formula	theory	Ec − EF at the interface [eV]
ZrO2(111) (baddeleyite structure)/K(110) interface	ML-r2SCAN+rVV10 with HSE06 band edges	0.32
SrF2(111) (fluorite type)/Cd(0001) interface	ML-r2SCAN+rVV10 with HSE06 band edges	3.25
SiO2(100) (rutile structure)/Cd(0001) interface	ML-r2SCAN+rVV10 with HSE06 band edges	1.68
Pb(111) on ZnF2(110) (rutile structure)	ML-r2SCAN+rVV10 with HSE06 band edges	0.63
BeAl2O4(101) (olivine type)/TiN(001) interface	ML-r2SCAN+rVV10 with HSE06 band edges	3.65
TeO2(100) (paratellurite type)/Ir(111) interface	ML-r2SCAN+rVV10 with HSE06 band edges	2.24
BaO-terminated BaZrO3(001) (cubic perovskite type)/Pt(111) interface	ML-r2SCAN+rVV10 with HSE06 band edges	2.58
RuAl(110) on BaWO4(101) (scheelite structure)	ML-r2SCAN+rVV10 with HSE06 band edges	2.20
Ta3N5(110) (pseudobrookite type)/CuPd(110) interface	ML-r2SCAN+rVV10 with HSE06 band edges	0.62
SrF2(111) (fluorite type)/Pt3Sn(111) interface	ML-r2SCAN+rVV10 with HSE06 band edges	4.11
Zr-terminated SrZrO3(101) (orthorhombic perovskite type)/CuAu(101) interface	ML-r2SCAN+rVV10 with HSE06 band edges	2.29
Y2O3(110) (bixbyite type)/Sb(0001) interface	ML-r2SCAN+rVV10 with HSE06 band edges	3.21
AlF3(01−12) (rhombohedral trifluoride type)/CuAu(101) interface	ML-r2SCAN+rVV10 with HSE06 band edges	2.21
LaPO4(001) (monazite type)/Tl(0001) interface	ML-r2SCAN+rVV10 with HSE06 band edges	2.72
LiNbO3(11−20) (lithium niobate type)/Cr(110) interface	ML-r2SCAN+rVV10 with HSE06 band edges	0.71
LiYF4(112) (scheelite type)/TiN(001) interface	ML-r2SCAN+rVV10 with HSE06 band edges	2.67
LiTaO3(11−20) (lithium niobate type)/NiAl(110) interface	ML-r2SCAN+rVV10 with HSE06 band edges	1.14
Ni(111) on KBr(110) (rock salt structure)	ML-r2SCAN+rVV10 with HSE06 band edges	2.10
Pb(111) on Sr-ended SrZrO3(101) (orthorhombic perovskite structure)	ML-r2SCAN+rVV10 with HSE06 band edges	2.16
NaF(110) (rock salt type)/Os(0001) interface	ML-r2SCAN+rVV10 with HSE06 band edges	3.76
ScPO4(100) (zircon type)/Cd(0001) interface	ML-r2SCAN+rVV10 with HSE06 band edges	1.57
MgAl2O4(001) (spinel type)/Ta(110) interface	ML-r2SCAN+rVV10 with HSE06 band edges	2.70
SrSnO3(001) (orthorhombic perovskite type)/Cr(110) interface	ML-r2SCAN+rVV10 with HSE06 band edges	-0.25
YF3(111) (β-YF3 type)/V(110) interface	ML-r2SCAN+rVV10 with HSE06 band edges	3.40
Re(0001) on V2O5(001) (shcherbinaite structure)	ML-r2SCAN+rVV10 with HSE06 band edges	0.46
LiCl(110) (rock salt type)/Tl(0001) interface	ML-r2SCAN+rVV10 with HSE06 band edges	3.47
KCl(110) (rock salt type)/Zr(0001) interface	ML-r2SCAN+rVV10 with HSE06 band edges	1.38
Nb(110) on CaTiO3(100) (orthorhombic perovskite structure)	ML-r2SCAN+rVV10 with HSE06 band edges	0.00
Ga2O3(11−20) (corundum structure)/Tl(0001) interface	ML-r2SCAN+rVV10 with HSE06 band edges	0.26
YF3(010) (β-YF3 type)/Mo(110) interface	ML-r2SCAN+rVV10 with HSE06 band edges	3.44
Ru(0001) on HfSiO4(101) (zircon structure)	ML-r2SCAN+rVV10 with HSE06 band edges	3.78
Fe(110) on Zr-ended SrZrO3(101) (orthorhombic perovskite structure)	ML-r2SCAN+rVV10 with HSE06 band edges	1.85